These calculated values have been blurred a little, so none is exact.

Q: What is the approximate HSE06 + SOC electron barrier from the first layer into the second for In$_{0.125}$Al$_{0.625}$Ga$_{0.25}$N/In$_{x}$Ga$_{1-x}$N (x = 0.25) grown on GaN(0001)? A: about -1.1 eV.
The predicted electron barrier from the first layer into the second for CdS$_{1-x}$Se$_{x}$ (x = 0.3125)/CdS grown on InP(001), using approximate HSE06 + SOC, is about 0.33 eV.
The approximate HSE06 + SOC result for the electron barrier from the first layer into the second of InP/In$_{0.375}$Al$_{0.625}$P$_{0.5}$Sb$_{0.5}$ grown on InP(001) is about 0.56 eV.
The value we adopt for the approximate HSE06 + SOC electron barrier from the first layer into the second of MgS$_{0.375}$Se$_{0.0625}$Te$_{0.5625}$/Zn$_{0.0625}$Cd$_{0.9375}$Se$_{0.75}$Te$_{0.25}$ grown on GaSb(001) is -1.46 eV.
In the approximate HSE06 + SOC description of In0.3125Ga0.6875As/AlAs on GaAs(110), the electron barrier from the first layer into the second is 0.40 eV.
The approximate HSE06 + SOC electron barrier from the first layer into the second for In$_{x}$Al$_{1-x}$As (x = 0.375)/GaAs$_{1-x}$Sb$_{x}$ (x = 0.5) grown on InP(001) is about -0.29 eV.
Approximate HSE06 + SOC | Al0.1875Ga0.8125Sb/InAs0.875Sb0.125 on Al0.125Ga0.875Sb(001) | electron barrier from the first layer into the second | about -1.1 eV
Estimated electron barrier from the first layer into the second for Al$_{x}$Ga$_{1-x}$P (x = 0.1875)/In$_{0.25}$Al$_{0.0625}$Ga$_{0.6875}$P grown on GaP(001) (approximate HSE06 + SOC): about 0.08 eV.
Note that the approximate HSE06 + SOC electron barrier from the first layer into the second for Cd$_{x}$Mg$_{1-x}$Te (x = 0.5)/MgTe grown on CdTe(001) is 0.46 eV.
We consider Hg$_{x}$Mg$_{1-x}$Te (x = 0.6875)/Hg$_{x}$Cd$_{1-x}$Te (x = 0.1875) grown on CdTe(001), for which the approximate HSE06 + SOC electron barrier from the first layer into the second is about 0.1 eV.
Note on Ge/AlP0.625Sb0.375 on Ge(110) (remark: this method failed a lab check: barrier for electrons): electron barrier from the first layer into the second with approximate HSE06 + SOC is about -0.4 eV.
Within approximate HSE06 + SOC, the electron barrier from the first layer into the second for GaAs$_{1-x}$P$_{x}$ (x = 0.875)/Al$_{0.8125}$Ga$_{0.1875}$As$_{0.3125}$P$_{0.6875}$ grown on AlP(001) comes to -0.54 eV.
Approximate HSE06 + SOC | In$_{0.8125}$Al$_{0.1875}$As$_{0.5}$P$_{0.5}$/In$_{x}$Ga$_{1-x}$P (x = 0.8125) grown on In$_{0.8125}$Ga$_{0.1875}$P(110) | electron barrier from the first layer into the second | -0.06 eV
Checked the approximate HSE06 + SOC electron barrier from the first layer into the second for InP/In$_{0.1875}$Al$_{0.75}$Ga$_{0.0625}$As grown on InP(001) and got about 0.37 eV.
Based on approximate HSE06 + SOC, the electron barrier from the first layer into the second for InAs0.25Sb0.75/In0.625Al0.375Sb on InAs0.25Sb0.75(001) (remark: a layer has next to no gap) is estimated at 0.6 eV.
Estimated electron barrier from the first layer into the second for Zn$_{x}$Mg$_{1-x}$Se (x = 0.1875)/ZnTe grown on InP(001) (approximate HSE06 + SOC): about 0.6 eV.
The electron barrier from the first layer into the second obtained with approximate HSE06 + SOC for AlSb/Al$_{x}$Ga$_{1-x}$Sb (x = 0.3125) grown on GaSb(001) is about -0.26 eV.
Approximate HSE06 + SOC puts the electron barrier from the first layer into the second for In$_{0.5}$Al$_{0.1875}$Ga$_{0.3125}$As/Al$_{0.125}$Ga$_{0.875}$As$_{0.6875}$Sb$_{0.3125}$ grown on In$_{0.5}$Ga$_{0.5}$As(001) at about 0.17 eV.
